Machine-learning estimates for real and hypothetical materials:

ML-r²SCAN+rVV10 run on bilayer of YAgP2S6 (remark: this method failed a lab check) finished: separation energy per unit area = 0.235 J/m²
ML-r²SCAN+rVV10 run on non-crystalline Ta0.77Sr0.23Ox (remark: a learned potential made the glass) finished: density ρ = 7.10 g/cm3
ML-r²SCAN+rVV10 run on non-crystalline Zr0.7Sc0.3O1.85 (remark: a learned potential made the glass) finished: density ρ = 5.08 g/cm3
ML-r²SCAN+rVV10 run on film of SmRh(100) on ThGe(100) (remark: this method failed a lab check) finished: work of separation per unit area = 3.41 J/m²
ML-r²SCAN+rVV10 with HSE06 band edges run on VN(100)/SrAl4O7(001) contact (remark: this method failed a lab check) finished: Schottky barrier height for electrons = 1.87 eV
ML-r²SCAN+rVV10 run on Na2SiC2O4F6(0001) slab (space group P-3m1) finished: E_vac − E_VBM = 7.65 eV
ML-DFT-r2SCAN run on KAgF2(210) slab (space group Pnma) finished: surface energy γ = 0.35 J/m²
ML-DFT-r2SCAN run on RhPd4In5(101) slab (space group P4/mmm) finished: surface energy γ = 1.11 J/m²
ML-DFT-r2SCAN run on NaHP2O6 (space group C2/c) finished: clamped-ion permittivity ε∞ computed with the r2SCAN functional = 2.33
ML-DFT-r2SCAN run on ErCu4Ge2 (space group P42/mnm) finished: plasma frequency = 4.28 eV
ML-r²SCAN+rVV10 with HSE06 band edges run on Zn4Te3Se (space group P-43m), In_Zn (remark: further charges may be stable) finished: (0/1+) donor level above the valence band = 1.96 eV
ML-DD-RSH-CAM with spin-orbit coupling run on Ga8N7P (space group F-43m) finished: predicted electronic band gap = 2.74 eV
ML-DFT-r2SCAN run on Sr5Sn2P6 (space group Pbam) finished: εs = 16.0
ML-DFT-r2SCAN run on HfLu in contact with amorphous HfO2 (remark: a learned potential made the glass) finished: W_sep (unrelaxed) = 3.94 J/m²
an ML model of a dielectric-dependent hybrid + spin-orbit coupling run on β-AlIn0.25Ga0.75O3/β-Al1.5Ga0.5O3 on β-Al0.75Ga1.25O3(001) (remark: this method failed a lab check) finished: VBO (β-AlIn0.25Ga0.75O3 − β-Al1.5Ga0.5O3) = 0.21 eV
ML-RPBE run on LaNiAgP2(001) slab (space group P4/nmm) finished: adsorption energy of atomic oxygen at the GGA-RPBE level = 0.28 eV